Machine-learning estimates, not calculations

| Compound | Theory | Remark | Result |
|---|---|---|---|
| orthorhombic Y4C5(110) grown on tetragonal Nb3B2(111) | ML-predicted r²SCAN+rVV10 | - | ideal work of separation (W_sep) 3.33 J/m^2 |
| cubic lead sulfide (100) grown on hexagonal barium nickelate (11-20) | ML-predicted r²SCAN+rVV10 | - | ideal work of separation (W_sep) 0.77 J/m^2 |
| tetragonal Zr3Si(100) grown on cubic HfMo2(100) | ML-predicted r²SCAN+rVV10 | - | ideal work of separation (W_sep) 4.54 J/m^2 |
| hexagonal tungsten carbide (11-20) grown on cubic chromium(110) | ML-predicted r²SCAN+rVV10 | - | ideal work of separation (W_sep) 4.53 J/m^2 |
| trigonal SrMg2Sb2(0001) grown on cubic zinc selenide (110) | ML-predicted r²SCAN+rVV10 | - | ideal work of separation (W_sep) 0.65 J/m^2 |
| P42/mnm MoO2(101) on P63/mmc Pt2B(0001) | ML-predicted r²SCAN+rVV10 | - | ideal work of separation (W_sep) 2.49 J/m^2 |
| rhombohedral CuRhO2(10-11) grown on tetragonal magnesium fluoride (100) | ML-predicted r²SCAN+rVV10 | - | ideal work of separation (W_sep) 1.08 J/m^2 |
| cubic SmRh(100) grown on orthorhombic SrNbO3(010) | ML-predicted r²SCAN+rVV10 | - | ideal work of separation (W_sep) 2.88 J/m^2 |
| P63/mmc PdTe(10-11) on Cmcm HfTe5(010) | ML-predicted r²SCAN+rVV10 | - | ideal work of separation (W_sep) 0.55 J/m^2 |
| Fm-3m K2S(111) on F-43m CdTe(111)A | ML-predicted r²SCAN+rVV10 | - | ideal work of separation (W_sep) 0.51 J/m^2 |
| orthorhombic molybdenum trioxide (100) grown on tetragonal magnesium germanium arsenide (001) | ML-predicted r²SCAN+rVV10 | - | ideal work of separation (W_sep) 1.05 J/m^2 |
| P63/mmc Cr2AlC(0001) on Cmcm ScGe(001) | ML-predicted r²SCAN+rVV10 | - | ideal work of separation (W_sep) 3.39 J/m^2 |
| Pnma SrTa2O6(001) on Pm-3m SrTiO3(110) | ML-predicted r²SCAN+rVV10 | - | ideal work of separation (W_sep) 2.23 J/m^2 |
| rhombohedral diyttrium carbide (0001) grown on monoclinic Pd7Se2(100) | ML-predicted r²SCAN+rVV10 | - | ideal work of separation (W_sep) 3.36 J/m^2 |
| titanium(0001)/polar orthorhombic hafnia-structured zirconia(210) stack | ML-predicted r²SCAN+rVV10 | this method failed a lab check: a work of adhesion's change between two substrates | separation work 2.51 J/m^2 |
| V(110) on NaF(110) (rock salt structure) | ML-predicted r²SCAN+rVV10 | this method failed a lab check: a work of adhesion's change between two substrates | separation work 0.81 J/m^2 |
| I41/amd Mo2N(001) on Pnnm CaCl2(010) | ML-predicted r²SCAN+rVV10 | this method failed a lab check: work of separation | ideal work of separation (W_sep) 0.63 J/m^2 |
| cubic nickel(110) grown on tungsten(100) [Pm-3n] | ML-predicted r²SCAN+rVV10 | - | ideal work of separation (W_sep) 5.3 J/m^2 |
| Fm-3m K2SnCl6(110) on R-3c AlF3(11-20) | ML-predicted r²SCAN+rVV10 | - | ideal work of separation (W_sep) 0.62 J/m^2 |
| rhombohedral PtCoO2(0001) grown on cubic palladium(110) | ML-predicted r²SCAN+rVV10 | - | ideal work of separation (W_sep) 4.43 J/m^2 |
| orthorhombic hafnium disilicide (001) grown on orthorhombic dinickel germanide (100) | ML-predicted r²SCAN+rVV10 | - | ideal work of separation (W_sep) 3.23 J/m^2 |
| cubic titanium carbide (100) grown on cubic ZrW2(110) | ML-predicted r²SCAN+rVV10 | - | ideal work of separation (W_sep) 3.78 J/m^2 |
| orthorhombic zirconium monosilicide (010) grown on cubic ScNiBi(100) | ML-predicted r²SCAN+rVV10 | this method failed a lab check: work of separation | ideal work of separation (W_sep) 2.4 J/m^2 |
| cubic HfRu(110) grown on cubic calcium selenide (100) | ML-predicted r²SCAN+rVV10 | this method failed a lab check: work of separation | ideal work of separation (W_sep) 1.19 J/m^2 |
| P4/mmm NbIr(101) on Fm-3m TiN(100) | ML-predicted r²SCAN+rVV10 | - | ideal work of separation (W_sep) 3.19 J/m^2 |
| rhombohedral strontium nitride iodide (10-14) grown on tetragonal CdZnTe2(112) [zincblende (110)] | ML-predicted r²SCAN+rVV10 | - | ideal work of separation (W_sep) 0.63 J/m^2 |
| tetragonal nickel fluoride (110) grown on cubic Ca3SnO(110) | ML-predicted r²SCAN+rVV10 | - | ideal work of separation (W_sep) 1.2 J/m^2 |
| P-3m1 MgCl2(0001) on P-4m2 CdZnTe2(100) [zincblende (110)] | ML-predicted r²SCAN+rVV10 | - | ideal work of separation (W_sep) 0.16 J/m^2 |
| trigonal praseodymium oxysulfide (0001) grown on rhombohedral barium hexafluorostannate (11-20) | ML-predicted r²SCAN+rVV10 | - | ideal work of separation (W_sep) 0.77 J/m^2 |
| orthorhombic Cu3Al(001) grown on tetragonal NbIr(101) | ML-predicted r²SCAN+rVV10 | - | ideal work of separation (W_sep) 3.76 J/m^2 |
| Pt(001) on MoO2(−101) (tugarinovite structure) | ML-predicted r²SCAN+rVV10 | this method has passed no lab check, and failed one on pairs that react | separation work 1.68 J/m^2 |
| F-43m BeSe(110) on I41/a CaWO4(001) | ML-predicted r²SCAN+rVV10 | - | ideal work of separation (W_sep) 0.6 J/m^2 |